Estimated by a model fitted to DFT

Formula	Method	Remark	Work of separation [J/m2]
Ir(001) on CaSnO3(001) (orthorhombic perovskite structure)	surrogate r2SCAN+rVV10	this method failed a lab check: a work of adhesion's change between two substrates	2.24
film of AlB₂(0001) on YNiBi(110)	surrogate r2SCAN+rVV10	this method failed a lab check: work of separation	2.19
film of RuAs₂(010) on rhombohedral Ga₂O₃(01-12)	surrogate r2SCAN+rVV10	-	0.95
film of CrO₂(101) on PtSi(011)	surrogate r2SCAN+rVV10	-	2.44
Cd(0001) on SrVO3(110) (cubic perovskite structure)	surrogate r2SCAN+rVV10	this method has passed no lab check, and failed one on pairs that react	0.58
film of ZrIr₃(100) on BiO₂(111)	surrogate r2SCAN+rVV10	this method failed a lab check: work of separation	5.44
film of IrSi(011) on BaMoO₃(100)	surrogate r2SCAN+rVV10	-	2.13
Ti(0001)/TiO2-terminated cubic perovskite-structured BaTiO₃(001)	surrogate r2SCAN+rVV10	this method failed a lab check: a work of adhesion's change between two substrates	3.52
Co(0001)/Y-terminated aluminium diboride-structured YB₂(0001)	surrogate r2SCAN+rVV10	this method has passed no lab check, and failed one on pairs that react	3.37
film of Cu₃NbSe₄(110) on SrTiO₃(110)	surrogate r2SCAN+rVV10	-	0.82
film of trigonal La₂O₃(0001) on Lu₂Si₂O₇(110)	surrogate r2SCAN+rVV10	-	1.46
film of CaCN₂(01-12) on HfSiO₄(101)	surrogate r2SCAN+rVV10	-	1.56
film of Ru₂Si(001) on CaCO₃(10-14)	surrogate r2SCAN+rVV10	this method failed a lab check: work of separation	0.85
film of DyH₂(110) on YAg(110)	surrogate r2SCAN+rVV10	-	1.83
film of Ru₂Si(001) on Bi₂SiO₅(110)	surrogate r2SCAN+rVV10	this method failed a lab check: work of separation	1.74
film of Re(0001) on Nb₃Au(100)	surrogate r2SCAN+rVV10	-	4.65